Estimated by a model fitted to DFT

Q: What does estimated r²SCAN+rVV10 give for an Al(111) [Fm-3m]/SrNiF6(11-20) [R-3m] junction (remark: this method failed a lab check: work of separation)?
A: The work of separation is 3.39 J/m².

Q: What does estimated r²SCAN+rVV10 give for a Mg(10-10) [P63/mmc]/HoHg(100) [Pm-3m] junction?
A: The work of separation is 1.78 J/m².

Task: estimate the estimated r²SCAN+rVV10 result for Fd-3m MgIn2S4(100) on Pm-3m SrTiO3(100).
Answer: work of separation 0.62 J/m²

Task: estimate the estimated r²SCAN+rVV10 result for La(111) in contact with Al-terminated 211 MAX-type V2AlC(0001) (remark: this method has passed no lab check, and failed one on pairs that react).
Answer: work of separation 2.36 J/m²

Q: What does estimated r²SCAN+rVV10 give for an YMg(110) [Pm-3m]/ZrN(100) [Fm-3m] junction?
A: The work of separation is 2.24 J/m².

Task: estimate the estimated r²SCAN+rVV10 result for a Nb3B2(111) [P4/mbm]/Ta2N(11-2-1) [P-31m] junction.
Answer: work of separation 5.14 J/m²

Q: What does estimated r²SCAN+rVV10 give for a TaSi2(10-10) [P6422]/Cu3NbS4(110) [P-43m] junction (remark: this method failed a lab check: work of separation)?
A: The work of separation is 1.76 J/m².

Q: What does estimated r²SCAN+rVV10 give for a Nb21S8(100) [I4/m]/Mn2Au(001) [I4/mmm] junction?
A: The work of separation is 3.09 J/m².

Task: estimate the estimated r²SCAN+rVV10 result for a HfB12(111) [Fm-3m]/Fe2O3(0001) [R-3c] junction (remark: this method failed a lab check: work of separation).
Answer: work of separation 2.29 J/m²

Q: What does estimated r²SCAN+rVV10 give for a HfSiS(001) [P4/nmm]/TaRu(110) [P4/mmm] junction?
A: The work of separation is 1.91 J/m².

Task: estimate the estimated r²SCAN+rVV10 result for an IrGe(011) [Pnma]/Zn(0001) [P63/mmc] junction.
Answer: work of separation 1.92 J/m²

Task: estimate the estimated r²SCAN+rVV10 result for a HfW2(100) [Fd-3m]/BaSrTi2O6(100) [I4mm] [perovskite (110)] junction (remark: this method failed a lab check: work of separation).
Answer: work of separation 2.42 J/m²

Task: estimate the estimated r²SCAN+rVV10 result for a NdSb(100) [Fm-3m]/Ti2O3(11-20) [R-3c] junction.
Answer: work of separation 1.31 J/m²

Q: What does estimated r²SCAN+rVV10 give for a Co2MnGa(110) [Fm-3m]/PtSn2(111) [Fm-3m] junction?
A: The work of separation is 2.07 J/m².

Task: estimate the estimated r²SCAN+rVV10 result for a Pt2Si(101) [I4/mmm]/ZrRu(111) [Pm-3m] junction.
Answer: work of separation 3.57 J/m²

Q: What does estimated r²SCAN+rVV10 give for a TaP(101) [I41md]/YbHg(111) [Pm-3m] junction?
A: The work of separation is 2.18 J/m².

Q: What does estimated r²SCAN+rVV10 give for a Si(110) [Fd-3m]/Lu2WO6(001) [P2/c] junction?
A: The work of separation is 1.9 J/m².

Task: estimate the estimated r²SCAN+rVV10 result for CoAl(110) in contact with CrB-type NbB(111) (remark: this method has passed no lab check, and failed one on pairs that react).
Answer: work of separation 4.09 J/m²

Task: estimate the estimated r²SCAN+rVV10 result for an Y2C(0001) [R-3m]/Er(0001) [P63/mmc] junction.
Answer: work of separation 2.19 J/m²

Q: What does estimated r²SCAN+rVV10 give for Pb(111) on V2C(111) (ζ-Fe2N structure) (remark: this method has passed no lab check, and failed one on pairs that react)?
A: The work of separation is 2.05 J/m².

Q: What does estimated r²SCAN+rVV10 give for I-42d CuAlS2(110) on Fd-3m MgSc2S4(110)?
A: The work of separation is 0.72 J/m².

Task: estimate the estimated r²SCAN+rVV10 result for a ScPd3(110) [Pm-3m]/Co2MnGa(110) [Fm-3m] junction.
Answer: work of separation 3.85 J/m²

Task: estimate the estimated r²SCAN+rVV10 result for CuZn(110) in contact with TiO2(100) (rutile type) (remark: this method failed a lab check: a work of adhesion's change between two substrates).
Answer: work of separation 0.57 J/m²

Task: estimate the estimated r²SCAN+rVV10 result for F-43m ZnS(110) on Cmc21 Ca3Ti2O7(100).
Answer: work of separation 0.74 J/m²